crystal; method; remark; gate electrode EWF [eV]
a-HfO₂ covered by largely disordered PbRu; ML-r²SCAN; "a learned potential made the glass; this method failed a lab check"; 4.2
a-SiO₂ covered by Zn₃Ni; ML-r²SCAN; "a learned potential made the glass; this method failed a lab check"; 3.9
VBa on amorphous ZrO2; ML-r²SCAN; "a learned potential made the glass; this method failed a lab check"; 3.6
MoMn on amorphous Al2O3; ML-r²SCAN; "a learned potential made the glass; this method failed a lab check"; 4.0
a-HfO₂ covered by HfTi, interfacial oxygen 4.5 nm⁻²; ML-r²SCAN; "a learned potential made the glass; this method failed a lab check"; 3.6
a-ZrO₂ covered by crystalline Ta₃Ni, interfacial oxygen 7 nm⁻²; ML-r²SCAN; "a learned potential made the glass; this method failed a lab check"; 3.9
BiSc on amorphous HfO2; ML-r²SCAN; "a learned potential made the glass; this method failed a lab check"; 3.4
crystalline VC on amorphous HfO2; ML-r²SCAN; "a learned potential made the glass; this method failed a lab check"; 4.5
a-HfSiO₄ covered by BiTi; ML-r²SCAN; "a learned potential made the glass; this method failed a lab check"; 4.3
a-Al₂O₃ covered by crystalline TaZrN₂; ML-r²SCAN; "a learned potential made the glass; this method failed a lab check"; 4.5
a-ZrO₂ covered by crystalline PtRu, interfacial oxygen 4.5 nm⁻²; ML-r²SCAN; "a learned potential made the glass; this method failed a lab check"; 5.5
a-ZrO₂ covered by TePt; ML-r²SCAN; "a learned potential made the glass; this method failed a lab check"; 4.6
a-HfO₂ covered by largely disordered IrMg; ML-r²SCAN; "a learned potential made the glass; this method failed a lab check"; 4.0
HfSi on amorphous Al2O3 with 2 O/nm² between them; ML-r²SCAN; "a learned potential made the glass; this method failed a lab check"; 4.0
a-ZrO₂ covered by crystalline Os₃Ta; ML-r²SCAN; "a learned potential made the glass; this method failed a lab check"; 4.3
a-Al₂O₃ covered by crystalline HfTaC₂, interfacial oxygen 7 nm⁻²; ML-r²SCAN; "a learned potential made the glass; this method failed a lab check"; 4.1